Formula	Space group	Case	Method	Remark	Result
Cs4HgF7	C2/m, no. 12	-	ML-DFT-r2SCAN	-	formation energy -2.4 eV per atom
Cu3SnHf	Fd-3m, no. 227	-	ML-DFT-r2SCAN	-	formation energy -0.1 eV per atom
double perovskite Sm2CoMnO6	-	-	ML-DFT-r2SCAN	-	mean electron effective mass 2.0 electron masses
CuScSnTe2Se	Cmcm, no. 63	Sn vacancy hopping, ion charge: 2, path: the easiest	ML-HSE06 on a learned potential's paths	-	migration barrier 1.1 eV
a-LaAlSiOx (La:Al:Si = 47:27:26)	-	-	an ML model of a learned potential	-	density 4.6 g/cm³
Ti2RhC	R-3m, no. 166	-	ML-DFT-r2SCAN	-	resistivity at 300 K 28 μΩ cm
CaSc2O4 (calcium scandium oxide)	Cmcm, no. 63	-	ML-DFT-r2SCAN	-	electronic permittivity 4.2
Ba2V3F10	C2/m, no. 12	-	ML-DFT-HSE06	-	predicted band gap 3.8 eV
a-Si0.494C0.247N0.259:H (19 at.% H, mass density 2.633 g cm⁻³)	-	-	ML-r2SCAN+rVV10	a learned potential made the glass	Young's modulus 211 GPa
ScV4Pd5	Cmmm	-	ML-DFT-r2SCAN	-	bulk modulus 147 GPa
NiY5Se8	F-43m, no. 216	-	ML-DFT-r2SCAN	-	formation energy -1.9 eV per atom
CaAg2RhF8	P2/m, no. 10	-	ML-DFT-r2SCAN	-	predicted band gap 0.0 eV
C2H4N6O	Pnn2	-	ML-r2SCAN+rVV10	-	hole mass 8 m_e
a-SiKOx (Si:K = 53:47)	-	-	ML-r2SCAN+rVV10	a learned potential made the glass	Young's modulus 36 GPa
CaTi2SnO6	Pmc21	O vacancy	ML-DD-RSH-CAM	further charges may be stable	transition level above valence band (+1/0) 2.6 eV
CuZn2InS4	I-42m	Zn vacancy	ML-DFT-HSE06	further charges may be stable	transition level above valence band (+1/0) 0.0 eV
CuUO4	P-1	(111) surface, from the bulk band edges	ML-DFT-HSE06	-	ionization potential 7.7 eV
amorphous Ge45S37Te18	-	-	ML-r2SCAN with HSE06's shift	a learned potential made the glass; this method failed a lab check	predicted Tauc gap 0.8 eV
a-Al-La-Si-O-N (cation ratio Al:La:Si = 57:33:10, N/(N+O) = 0.16)	-	-	ML-DFT-r2SCAN	a learned potential made the glass	static dielectric constant 14
crystalline Cr3Ti on amorphous ZrO2 with 4.5 O/nm² between them	-	-	ML-DFT-r2SCAN	a learned potential made the glass	unrelaxed work of separation 3.7 J/m²
P-6m2 GaSe(0001) on P63/mmc Li3P(0001)	-	-	ML-r2SCAN+rVV10 with HSE06 band edges	-	valence offset (film less substrate) -1.3 eV
a-HfLaBiOx (Hf:La:Bi = 61:30:9)	-	-	ML-r2SCAN+rVV10	a learned potential made the glass	formation energy -3.6 eV/atom
amorphous aluminum scandium oxide (Al0.81Sc0.19O1.5)	-	-	ML-r2SCAN+rVV10	a learned potential made the glass	Young's modulus 150 GPa
GaSb/In0.375Al0.625As0.875Sb0.125 on GaSb(001)	-	-	ML-HSE06 + spin-orbit coupling	this method failed a lab check	electron barrier from the first layer into the second -0.2 eV